Predictions of a model fitted to DFT for real and hypothetical materials (not calculations):

We ran ML-DFT (r2SCAN) on K2SrNiF6 in P2_1/c and found that its effective mass of electrons is 25.6 mₑ.
When Ca3NbAs3Se in Pnma is calculated with ML-DFT (r2SCAN), the effective mass of electrons is 0.86 mₑ.
We ran ML-DFT (r2SCAN) on BaLu2ZnO5 in Pnma and found that its effective mass of electrons is 0.84 mₑ.
When Pb2GeO3(WO3) in R3 is calculated with ML-DFT (r2SCAN), the effective mass of electrons is 1.13 mₑ.
We ran ML-HSE06 with spin-orbit coupling where it matters, over all directions on TlZnGaO4 in R3m and found that its effective mass of electrons is 0.214 mₑ.
When C11H14O3S2 in P2_1 is calculated with ML-r2SCAN+rVV10, the effective mass of electrons is 7.0 mₑ.
When Ag2NbSbO6 in R-3 is calculated with ML-DFT (r2SCAN), the effective mass of electrons is 0.48 mₑ.
We ran ML-r2SCAN+U on MnSn(AlO3)2 in R-3 and found that its effective mass of electrons is 0.39 mₑ.